None of the values below was calculated or measured; each is a machine-learned estimate of what the named method would yield. Some random noise has been added.

Note that the ML-DFT-HSE06 E<sub>bind</sub> (neutral pair from neutral constituents, positive if bound) for the W interstitial paired with Ca at a substitutional site in Si-I is 2.56 eV.
ML-DFT-HSE06 capture energy (drop in energy on adding one neutral interstitial to the neutral cluster) for the complex formed when Au at an interstitial site joins a vacancy whose nearest neighbours include one Al in diamond-cubic Ge (Fd-3m): 4.3 eV.
Question: For Cl on Si's site next to Sb on Si's site in diamond cubic Si (Fd-3m), what is the E_bind (positive means attraction) for neutral defects in ML-DFT-HSE06? Answer: 1.2 eV.
For a system consisting of C on Ge's site next to Zr on Ge's site in zinc-blende SiGe (F-43m, an ordered alloy), the ML-DFT-HSE06 binding energy Eb for neutral defects (isolated defects minus complex) is about 0.36 eV.
What does ML-DFT-HSE06 give for the association energy (isolated defects minus complex) for neutral pair from neutral constituents of the complex formed by zirconium on a lattice site and chlorine on a lattice site in Si? 2.6 eV.
The ML-DFT-HSE06 functional places the complex binding energy for neutral defects (positive means attraction) for B on Si's site next to Se on Si's site in zinc-blende SiGe (F-43m, an ordered alloy) at 1.4 eV.
For the interstitial binding energy (relative to the existing neutral cluster and a distant neutral interstitial, positive if bound) of Ni at an interstitial site trapped by a vacancy whose nearest neighbours include two Mg in Si, ML-DFT-HSE06 yields 1.9 eV.
System: an oxygen–tungsten defect pair (O$_{Si}$–W$_{i}$) in zinc-blende Si$_{0.5}$Ge$_{0.5}$ (chemically ordered alloy); functional: ML-DFT-HSE06; binding energy (positive if they attract) (between neutral defects): about 1.7 eV.
The E_bind (positive = bound) for neutral defects that ML-DFT-HSE06 assigns to the Ta–Cl complex (Ta_i–Cl_i) in Si is 0.4 eV.
Density functional theory with ML-DFT-HSE06 puts the binding energy (positive if they attract) (between neutral defects) for a phosphorus substitutional adjacent to a silver interstitial defect in diamond-cubic Ge (Fd-3m) at 0.3 eV.
The ML-DFT-HSE06 functional places the overall cluster binding energy (all species neutral, positive when more stable than the fully separated parts) for a vacancy with one Sn and three Se on neighbouring lattice sites in silicon at about 8.1 eV.
The ML-DFT-HSE06 result for the association energy (isolated defects minus complex) for neutral defects of a complex of a S atom occupying a Ge lattice site and a C atom occupying a Ge lattice site in zinc-blende SiGe (modeled as an ordered alloy) is 0.39 eV.
We report the ML-DFT-HSE06 E_bind (neutral pair from neutral constituents, energy cost of separating the pair) for the Ga(Ge)–Sc(Ge) pair in zinc blende Si0.5Ge0.5 (alloy in an ordered configuration) as 0.6 eV.
The predicted trap binding energy (last interstitial only, all species neutral, positive if trapped) for diamond-cubic Ge (Fd-3m) containing one C atom in an interstitial position attached to a vacant site bordered by two Si in substitutional positions, using ML-DFT-HSE06, is 4.8 eV.
